crystal  theory  remark  avg. bond length [Å]
a-Ni89P8Bi3  ML-r²SCAN  a learned potential made the glass  2.486
melt-quenched amorphous Hf0.69Al0.27Sr0.04O1.132N0.462  ML-r2SCAN+rVV10  a learned potential made the glass  2.091
melt-quenched amorphous Ni77H23 (mass density 2.624 g cm⁻³)  ML-r2SCAN+rVV10  a learned potential made the glass  2.090
melt-quenched amorphous 59.6SnO2–23.4SiO2–11.7In2O3–5.3Ga2O3 (mol%)  ML-r2SCAN+rVV10  a learned potential made the glass  2.004
amorphous Sr47Hf42Lu11 oxide  ML-r2SCAN+rVV10  a learned potential made the glass  2.327
amorphous La76Pb18Si6 oxide  ML-r2SCAN+rVV10  a learned potential made the glass  2.405
melt-quenched amorphous 62.1HfO2–23.4Al2O3–8.3La2O3–6.2Nb2O5 (mol%)  ML-r2SCAN+rVV10  a learned potential made the glass  2.082
amorphous Si52Hf35Al13 oxide  ML-r2SCAN+rVV10  a learned potential made the glass  1.846
melt-quenched amorphous 41SnO2–40GeO2–19ZnO (mol%)  ML-r2SCAN+rVV10  a learned potential made the glass  1.958
melt-quenched amorphous Ti0.78Y0.22O0.72N0.78  ML-r2SCAN+rVV10  a learned potential made the glass  2.097
amorphous Al40As15Se45  ML-r2SCAN+rVV10  a learned potential made the glass  2.360
melt-quenched amorphous 36.1In2O3–63.9GeO2 (mol%)  ML-r2SCAN+rVV10  a learned potential made the glass  2.012
amorphous Si38Se57Ga5  ML-r2SCAN+rVV10  a learned potential made the glass  2.316
melt-quenched amorphous Ge59Sb15Te26  ML-r2SCAN+rVV10  a learned potential made the glass  2.620
amorphous Ge43Se50Te7  ML-r2SCAN+rVV10  a learned potential made the glass  2.473
amorphous Nb80Mo20 at 2.397 g/cm³  ML-r2SCAN+rVV10  a learned potential made the glass  2.570
melt-quenched amorphous As20In23Se47S10  ML-r2SCAN+rVV10  a learned potential made the glass  2.591
amorphous Fe67Bi13Ti12Hf8 oxide  ML-r2SCAN+rVV10  a learned potential made the glass  2.069
amorphous Zr50Nb22Si13B15  ML-r²SCAN  a learned potential made the glass  2.969
melt-quenched amorphous 83ZrO2–17La2O3 (mol%)  ML-r2SCAN+rVV10  a learned potential made the glass  2.247
amorphous In46Zn29Sn25 oxide  ML-r2SCAN+rVV10  a learned potential made the glass  2.097
melt-quenched amorphous Si56Te44  ML-r2SCAN+rVV10  a learned potential made the glass  2.474
a-Fe68B27Ta5  ML-r²SCAN  a learned potential made the glass  2.452
melt-quenched amorphous 80.2GeO2–19.8Al2O3 (mol%)  ML-r2SCAN+rVV10  a learned potential made the glass  1.773